crystal, space group, theory, solar energy absorption of an opaque layer [%]
CoCu3, "Pmmn, orthorhombic", ML-DFT (r2SCAN), 31.9
Sc2Ni6Pt, "P-3m1, trigonal", ML-DFT (r2SCAN), 36.3
Sr4Ti2ZnSnPd6Pt9, "I4/mmm, tetragonal", ML-DFT (r2SCAN), 41.7
Ni4Zn3Sn, "C2/m, monoclinic", ML-DFT (r2SCAN), 38.6
Ga3US4, "P2/c, monoclinic", ML-DFT (r2SCAN), 66.1
MgNb14Sb, "P4/mmm, tetragonal", ML-DFT (r2SCAN), 33.1
MoBiAl2, "P4/mmm, tetragonal", ML-DFT (r2SCAN), 47.7
BaYAg4, "P6/mmm, hexagonal", ML-DFT (r2SCAN), 38.7
CaY4AgAlBi, "P4/mbm, tetragonal", ML-DFT (r2SCAN), 47.9
Ge3Ni2, "R-3, rhombohedral", ML-DFT (r2SCAN), 37.1
YZrMnAl3, P63mc, ML-DFT (r2SCAN), 45.0
Zr4Cr, "F-43m, cubic", ML-DFT (r2SCAN), 38.2